Estimates for ideal, clean interfaces

crystal & method & remark & interfacial work of separation [J m-2] \\
\hline
tetragonal Ti₂N(110) with an α-Ti₂Se(010) overlayer & surrogate r2SCAN+rVV10 & - & 3.45 \\
hexagonal Pd₂Ge(112̄1) with a hexagonal MoP(0001) overlayer & surrogate r2SCAN+rVV10 & - & 3.82 \\
cubic ZnS(111)B with a Td-TaIrTe₄(001) overlayer & surrogate r2SCAN+rVV10 & this method failed a lab check: work of separation & 0.53 \\
Cr(110)/molybdenum disilicide-structured MoSi₂(101) & surrogate r2SCAN+rVV10 & this method has passed no lab check, and failed one on pairs that react & 4.1 \\
K2NiF4-type Ba₂ZrS₄(001) with an orthorhombic V₂C(110) overlayer & surrogate r2SCAN+rVV10 & this method failed a lab check: work of separation & 1.8 \\
body-centered cubic Na(110) with a marcasite-type NiSb₂(110) overlayer & surrogate r2SCAN+rVV10 & - & 1.3 \\
rhombohedral Cs₂O(101̄4) with a CsCl-type TbMg(110) overlayer & surrogate r2SCAN+rVV10 & this method failed a lab check: work of separation & 1.04 \\
tetragonal Zn₃P₂(001) with a cubic BaO(100) overlayer & surrogate r2SCAN+rVV10 & - & 1.11 \\
cubic perovskite RbCaF₃(110) with a monoclinic NbSb₂(001) overlayer & surrogate r2SCAN+rVV10 & this method failed a lab check: work of separation & 1.02 \\
zircon-type HfSiO₄(100) with a zircon-type TbPO₄(100) overlayer & surrogate r2SCAN+rVV10 & - & 2.15 \\
orthorhombic BiInO₃(010) with a rhombohedral NiS(022̄1) overlayer & surrogate r2SCAN+rVV10 & this method failed a lab check: work of separation & 0.93 \\
chalcopyrite CuInTe₂(110) with a hexagonal Re(0001) overlayer & surrogate r2SCAN+rVV10 & this method failed a lab check: work of separation & 2.06 \\
body-centered cubic Mo(111) with a tetragonal CuAl₂(101) overlayer & surrogate r2SCAN+rVV10 & - & 4.1 \\
hexagonal LaZn₅(101̄0) with a TaN(101̄0) [P6̄m2] overlayer & surrogate r2SCAN+rVV10 & - & 2.19 \\
SiO₂(110) [I4̄2d] with a cubic TmAu(110) overlayer & surrogate r2SCAN+rVV10 & this method failed a lab check: work of separation & 2.43 \\
hexagonal MnSb(101̄0) with a hexagonal MoP(101̄1) overlayer & surrogate r2SCAN+rVV10 & - & 2.26 \\